Surrogate-model predictions for possibly hypothetical materials (not simulated directly):

When a (001)-oriented surface of MnPt [#51] is calculated with ML-DFT-r2SCAN, the vacuum work function is 4.7 eV.
We ran ML-r2SCAN+rVV10 on Ca(111) on MoB(110) (α-MoB structure) (remark: this method failed a lab check) and found that its ideal work of separation is 2.4 J m-2.
We ran ML-r2SCAN+rVV10 on In<sub>6</sub>CuTe<sub>4</sub>As<sub>4</sub>Rh [#87] and found that its E<sub>f</sub> is -0.3 eV/atom.
When the Ag host with F solute at T = 550 K is calculated with ML-DFT-r2SCAN, the intergranular segregation free energy is -0.6 eV.